All results below come from a machine-learned surrogate that estimates what the named method would give; none is a calculation or measurement. Some random noise has been added.

For a complex of an added Zr atom on top of the layer and a single Bi atom replacing S at nearest-neighbour separation in monolayer WS2, ML-predicted HSE06 gives the binding energy (drop in energy from two distant neutral defects to one neutral pair) as 2.10 eV.
Question: For H at a site normally held by Ge with the Sc-on-Si substitution as its nearest neighbour in SiGe, ordered as zinc blende (the real alloy is random), what is the defect-pair binding energy (all species neutral, positive for attraction) in ML-predicted HSE06? Answer: about 3.0 eV.
We report the ML-predicted HSE06 pair binding energy (neutral charge states, negative if unbound) for SiGe containing a single La atom replacing Si and an extra O atom between lattice sites as nearest neighbours as 1.1 eV.
This section concerns Os(0001) on ε-TaN-type TaN(10-11) with 12.6 S atoms per square nanometre where the two meet (remark: not checked against measurements), whose relaxed separation work in ML-predicted r2SCAN is 2.6 J/m2.
System: the In vacancy immediately neighbouring one Ta atom in place of a host Ga atom in crystalline InGaZnO4, with Ga and Zn ordered in rows; functional: ML-predicted HSE06; defect binding energy (pair and separate parts all uncharged, positive means bound): about 3.8 eV.
For the nearest-neighbour configuration of Fe occupying one Ge site and interstitial Pt in SiGe (remark: all defects neutral), the defect-pair binding energy expected from ML-predicted HSE06 is 1.65 eV.
With exchange and correlation described by ML-predicted r2SCAN, the segregation energy for an interface between TaS2 (relaxed from COD 9007815) and Si(001) containing the Ni interstitial (remark: an idealized interface) is about -1.1 eV.
Applied to Nb at a site normally held by Si with the Al-on-Si substitution as its nearest neighbour in Si (Fd-3m), ML-predicted HSE06 gives the complex binding energy (sum of the two neutral formation energies minus that of the neutral pair) as 1.3 eV.
With exchange and correlation described by ML-predicted r2SCAN, the dopant segregation energy (positive if the dopant prefers the semiconductor interior to every interface site) for Bi at a site normally held by Ge where Hf (hcp) meets Ge(110) (remark: an idealized interface) is -1.07 eV.
Based on ML-predicted HSE06, the pair binding strength (energy by which the neutral pair lies below its separate neutral constituents) for B substituting for Ti next to an interstitial C atom in anatase TiO2 is estimated at 2.9 eV.
Note that the ML-predicted r2SCAN+rVV10 separation energy per unit area (after relaxation, impurity kept on the side that minimizes the energy) for Sn(100) bonded to WB(110) (α-MoB structure) with H at 1.00 monolayer coverage in between (remark: this method has passed no lab check, and failed one on pairs that react) is 0.9 J/m².
The ML-predicted r2SCAN value of the best-site segregation energy (interface minus semiconductor interior) for a substitutional P atom at the interface that Ge(111) forms with WGe2 (remark: an idealized interface) is -1.6 eV.
[ML-predicted r2SCAN] The interfacial dopant segregation energy for one Mo atom in an interstitial position where NiGe meets Si(110) (remark: an idealized interface) is -2.14 eV.
[ML-predicted r2SCAN] The segregation energy (final minus initial energy as the dopant leaves the semiconductor interior for the best interface site) for an interstitial Cr atom where Sc2Pt (relaxed from COD 2106085) meets Si(001) (remark: an idealized interface) is about -2.04 eV.
In this work, the relaxed separation work for TiSi-ended Ti5Si3(0001) (Mn5Si3 structure) covered first with an amount of Cl equivalent to 1/4 ML and then with TiAl(101) (remark: not checked against measurements) at the ML-predicted r2SCAN level is 0.9 J/m².
The predicted segregation energy (negative when the best interface site is more stable than a site inside the semiconductor) for a single S atom replacing Si at an interface site in the IrSn/Si(001) stack (remark: an idealized interface), using ML-predicted r2SCAN, is about -1.2 eV.
Method: ML-predicted HSE06; property: binding energy (separated minus paired, all defects neutral); structure: interstitial Co next to the Pd-on-Ge substitution in SiGe (F-43m); value: 1.7 eV.
